- Ca2Rh3CuP4 (P-4m2): ML-r2SCAN ratio of bulk modulus to shear modulus 3.13
- V2AlO (R3m): ML-r2SCAN ratio of bulk modulus to shear modulus 1.51
- Co3Mn4O14 (C2): ML-r2SCAN+U ratio of bulk modulus to shear modulus 1.66
- CaRh6SiTl3 (Pmc21): ML-r2SCAN ratio of bulk modulus to shear modulus 2.97
- TiTaS4 (C2/m): ML-r2SCAN ratio of bulk modulus to shear modulus 1.32
- La2HfFe3Ge4 (P-4m2): ML-r2SCAN ratio of bulk modulus to shear modulus 1.91
- Sc2Te2Se (Immm): ML-r2SCAN+rVV10 ratio of bulk modulus to shear modulus 1.52
- UCoAl (P-62m): ML-r2SCAN ratio of bulk modulus to shear modulus 2.41
- Ta4FeMg (P4/mcc): ML-r2SCAN ratio of bulk modulus to shear modulus 2.17
- RhPtAl4 (Cmmm): ML-r2SCAN ratio of bulk modulus to shear modulus 2.17
- Li9Zn4Cu8N6 (C2/m): ML-r2SCAN ratio of bulk modulus to shear modulus 1.97
- La12Ti2Al37VAu3 (P4mm): ML-r2SCAN ratio of bulk modulus to shear modulus 1.53
- Ta4CoSb (I422): ML-r2SCAN ratio of bulk modulus to shear modulus 1.89
- Mg3Zn2Ga (C2/m): ML-r2SCAN ratio of bulk modulus to shear modulus 2.39
- In2Ni2SnH2O8 (Cm): ML-r2SCAN+U ratio of bulk modulus to shear modulus 2.40
- Mg2Co2Al (Immm): ML-r2SCAN ratio of bulk modulus to shear modulus 2.04
- CaAlGeO4F (C2/c): ML-r2SCAN ratio of bulk modulus to shear modulus 1.86
- La6MgS8 (Fm-3m): ML-r2SCAN+rVV10 ratio of bulk modulus to shear modulus 1.87
- WZr3 (C2/m): ML-r2SCAN ratio of bulk modulus to shear modulus 2.75
- Sr2Cu[B(OH)4]2(OH)4 (P-1): ML-r2SCAN ratio of bulk modulus to shear modulus 2.08
- GeV3Mo4 (P4/mmm): ML-r2SCAN ratio of bulk modulus to shear modulus 2.88
- TaZrCu2Ge4 (P4mm): ML-r2SCAN ratio of bulk modulus to shear modulus 1.61
- TiVCo2Se6 (R-3): ML-r2SCAN+rVV10 ratio of bulk modulus to shear modulus 1.62
- Lu5Cr2C7 (P-62m): ML-r2SCAN ratio of bulk modulus to shear modulus 1.55